Properties predicted by machine learning for materials that may not exist (not calculations).

According to ML-hybrid DFT (HSE06), Pb2ZnSi2O7 (space group P42/mnm, tetragonal) has a predicted band gap Eg of 4.34 eV.

According to ML-hybrid DFT (HSE06), Be2PH (space group Pm, monoclinic) has a predicted band gap Eg of 2.38 eV.

According to ML-hybrid DFT (HSE06), SiTeCl2 (space group Pna21, orthorhombic) has a predicted band gap Eg of 3.89 eV.

According to ML-hybrid DFT (HSE06), SrEu(OH)2F2 (space group Cm, monoclinic) has a predicted band gap Eg of 2.15 eV.

At the ML-hybrid DFT (HSE06) level, Tl2SiTe4 (space group Pnma, orthorhombic) shows a predicted band gap Eg of 1.03 eV.

According to ML-hybrid DFT (HSE06), Sm3HoB12O24 (space group R-3, rhombohedral) (remark: 4f levels left out) has a predicted band gap Eg of 7.23 eV.

At the ML-hybrid DFT (HSE06) level, intermetallic BaMg12In15Cu2 (space group Aem2, orthorhombic) shows a predicted band gap Eg of 0.00 eV.

At the ML-hybrid DFT (HSE06) level, Ca4Al3O10 (calcium aluminum oxide) (space group P21/c, monoclinic) shows a predicted band gap Eg of 3.19 eV.